Within ML-r2SCAN with HSE06's shift, SnGeSbSe glass (atomic ratio Sn:Ge:Sb:Se = 13:11:5:71) (remark: a learned potential made the glass; this method failed a lab check) is found to have a predicted E$_{Tauc}$ of 1.32 eV.
Within ML-DFT-r2SCAN, Hf$_{2}$Pd on a SiGe(001) substrate is found to have an energy per unit interface area of 0.23 J/m².
AgBiTi2O6 in Amm2 was studied in ML-DFT-r2SCAN, where its formation enthalpy equals -2.36 eV/atom.
Within ML-DFT-r2SCAN, Ca$_{3}$ReN$_{3}$(001) surface in Cmcm is found to have a surface formation energy of 0.88 J/m².
Tm$_{10}$Hf$_{4}$O$_{23}$ in Amm2 was studied in ML-r2SCAN0, where its electronic part of the relative permittivity (ε$_{el}$) equals 3.42.
Within ML-DFT-r2SCAN, CaAg on an AlGaN$_{2}$(0001) substrate is found to have an energy per unit interface area of 0.85 J/m².
Ba$_{2}$Mn$_{3}$NiP$_{6}$O$_{24}$(10$\bar{1}$1) surface in P6/mmm (from the bulk band edges) was studied in ML-DFT-HSE06, where its E$_{vac}$ − E$_{VBM}$ equals 7.97 eV.
The (110) surface of Ga2TiCd in Fm-3m was studied in ML-RPBE, where its RPBE adsorption energy of H equals -0.13 eV.
La$_{4}$Pd$_{5}$Au$_{2}$ in P2/m was studied in ML-DFT-r2SCAN, where its shear modulus of elasticity equals 23.7 GPa.
Within ML-r2SCAN+U, Sm$_{2}$NiO$_{4}$ in I4/mmm (remark: without LO-TO splitting) is found to have a maximum zone-center phonon frequency (no LO-TO splitting) of 704 cm-1.
YSn$_{3}$ on a BP(110) substrate was studied in ML-r2SCAN with HSE06 band edges (remark: this method failed a lab check), where its E$_{c}$ − E$_{F}$ at the interface equals 1.41 eV.
Within ML-DFT-r2SCAN, Ti$_{2}$MgOs in P4/mmm is found to have a shear modulus of elasticity of 76 GPa.
Within ML-r2SCAN with hybrid band edges, a-La$_{0.7}$Si$_{0.3}$O$_{1.65}$/WS$_{2}$ monolayer (remark: a learned potential made the glass; this method failed a lab check) is found to have a conduction band offset (insulator relative to the semiconductor) of 3.35 eV.
TiTe$_{2}$(0001) [P$\bar{3}$m1] on MoO$_{2}$(100) [P4$_{2}$/mnm] was studied in ML-r2SCAN+rVV10 (remark: this method failed a lab check), where its ideal work of separation equals 0.25 J/m².
Within ML-DFT-r2SCAN, TiPd$_{4}$Zn$_{3}$ in P2$_{1}$ is found to have a plasma frequency of 3.05 eV.
Within ML-r2SCAN with HSE06's shift, amorphous Al47Hf27La16Nb10 oxide (remark: a learned potential made the glass; this method failed a lab check) is found to have a predicted E$_{Tauc}$ of 4.65 eV.
Si$_{24.6}$Zr$_{4.8}$Bi$_{4.8}$O$_{65.9}$ glass was studied in ML-r2SCAN+rVV10 (remark: a learned potential made the glass), where its Young modulus equals 61 GPa.
TiZn$_{2}$ on a GaAs(001) substrate was studied in ML-r2SCAN with HSE06 band edges (remark: this method failed a lab check), where its E$_{c}$ − E$_{F}$ at the interface equals 0.53 eV.
Sr$_{3}$Sn$_{9}$Al$_{2}$ in Immm was studied in ML-DFT-r2SCAN, where its predicted band gap E$_{g}$ equals 0.00 eV.
The (110) surface of Sc4Rh6PtAs6 in Im-3m was studied in ML-DFT-r2SCAN, where its surface formation energy equals 1.32 J/m².
the Sr$_{0.5}$Pb$_{0.5}$Zr$_{0.75}$Ti$_{0.25}$O$_{3}$–AgTaO$_{3}$ heterointerface (substrate: PbHfO$_{3}$(001)) was studied in an ML model of a dielectric-dependent hybrid+SOC (remark: this method failed a lab check), where its band offset VBM(first layer) − VBM(second layer) equals 0.25 eV.
Sn on an AlN(0001) substrate was studied in ML-DFT-r2SCAN, where its energy per unit interface area equals 1.81 J/m².
GeSbSe glass (atomic ratio Ge:Sb:Se = 26:41:33) was studied in ML-r2SCAN with HSE06's shift (remark: a learned potential made the glass; this method failed a lab check), where its predicted E$_{Tauc}$ equals 0.41 eV.
Al$_{23.6}$P$_{9.6}$Sr$_{3.7}$O$_{63.1}$ glass was studied in ML-r2SCAN with HSE06's shift (remark: a learned potential made the glass; this method failed a lab check), where its predicted E$_{Tauc}$ equals 6.41 eV.
RuSe$_{2}$(100) [Pa$\bar{3}$] contacted by Ti$_{9}$Se$_{2}$(010) [Pbam] was studied in ML-r2SCAN+rVV10 with HSE06 band edges (remark: this method failed a lab check), where its E$_{c}$ − E$_{F}$ at the interface equals -0.16 eV.
Ag$_{3}$MgF$_{6}$ in P2$_{1}$/c was studied in ML-r2SCAN+rVV10, where its shear modulus of elasticity equals 17.8 GPa.
Neodymium vacancy ($\mathrm{Va_{Nd}}$) diffusion in Nd$_{2}$Ge$_{2}$O$_{7}$ in P2$_{1}$/c (ion charge: 3, path: the easiest) was studied in ML-r2SCAN on a learned potential's paths, where its barrier height for migration equals 1.91 eV.
Within ML-DFT-r2SCAN, Rb$_{3}$Sr$_{2}$PaO$_{6}$ in C2/m is found to have an effective mass of electrons of 9.6 m_e.
A $\mathrm{Va_{Er}}^{0}$ center in Er$_{3}$NiRhSi$_{4}$ in P$\bar{6}$ (Er-rich regime) was studied in ML-r2SCAN+rVV10, where its ΔE$_{f}$ equals 4.56 eV.
Ba$_{2}$Sc$_{2}$O$_{5}$(100) surface in C2/m was studied in ML-DFT-r2SCAN, where its E$_{vac}$ − E$_{VBM}$ equals 4.07 eV.
Within ML-DFT-r2SCAN, the (11-20) surface of Cr2Pd in P6/mmm is found to have a surface formation energy of 1.82 J/m².
ordered TiSn$_{0.25}$Si$_{1.75}$ in P$\bar{1}$ was studied in ML-r2SCAN, quasi-harmonic to first order, where its direction-averaged linear expansion coefficient α$_{L}$(300 K) computed with the r2SCAN functional equals 10.1 ×10⁻⁶ K⁻¹.